Learned estimates of DFT results for possibly hypothetical materials (not first-principles results)

ML-hybrid DFT (HSE06) run on Sc3P2 in C2/m finished: predicted band gap = 0.0 eV
ML-hybrid DFT (HSE06) run on Cu6TeS5 in C2/m finished: predicted band gap = 0.0 eV
ML-hybrid DFT (HSE06) run on Ba₃GeI₂ in Fddd, No. 70 finished: predicted band gap = 0.6 eV
ML-hybrid DFT (HSE06) run on Mg₃MnS₄ in P2₁, No. 4 finished: predicted band gap = 4.2 eV
ML-hybrid DFT (HSE06) run on Mg₄BiBr₅ in C2/m, No. 12 finished: predicted band gap = 1.7 eV
ML-hybrid DFT (HSE06) run on Sr₂Mg₆CdBr₁₈ in P3̄1m, No. 162 finished: predicted band gap = 4.7 eV
ML-hybrid DFT (HSE06) run on ZnGa₂HfS₆ in C2/m, No. 12 finished: predicted band gap = 2.2 eV
ML-hybrid DFT (HSE06) run on ScSiSnN in P-3m1 finished: predicted band gap = 0.0 eV